Neural-network predictions for possibly hypothetical materials:

formula, symmetry, case, method, remark, result
Cu2MgSiS4, "Pmn2_1, no. 31", interstitial Li atom, "an ML model of the study of a defect (r²SCAN, against HSE06's band edges)", further charges may be stable, ΔE_f of the defect at midgap under optimal growth conditions for its formation 1.71 eV
Hf5Nb2Co5C12, "R-3m, no. 166", -, "ML-r²SCAN, quasi-harmonic to first order", -, direction-averaged linear expansion coefficient α_L(300 K) computed with the r2SCAN functional 6.5 10⁻⁶/K
Mo, Im-3m, dilute Ni solute, ML-r²SCAN, -, impurity solution energy relative to its pure element 0.87 eV
Xe(111)/SrHg(110) stack, -, -, ML-r²SCAN+rVV10, this method failed a lab check, interfacial work of separation 0.25 J/m²
La2Ti4O11, "R3c, no. 161", -, ML-r²SCAN, -, ion-clamped dielectric constant 5.89
GdIn2O4, "P6_3cm, no. 185", -, ML-r²SCAN, -, ΔH_f -2.36 eV/atom
(001) CuCdGaSe3 surface, "Cm, no. 8", from the bulk band edges, ML-r²SCAN, -, ionisation energy 4.68 eV
(0001) NaLuO2 surface, "R-3m, no. 166", -, ML-r²SCAN, -, ionisation energy 2.38 eV
Mg18GeSe6S13, "R-3, no. 148", -, ML-r²SCAN+rVV10, -, modulus of rigidity 54 GPa
Ba6TcPtF20, Pm, -, ML-r²SCAN+U, -, predicted energy gap 2.06 eV
Mo3GeSi5, "Fmm2, no. 42", -, ML-r²SCAN, -, plasma frequency 2.13 eV
KLiZrTe3, "P2_1/m, no. 11", Zr vacancy defect, ML-HSE, further charges may be stable, trap level E_t − E_v (0/+) 0.16 eV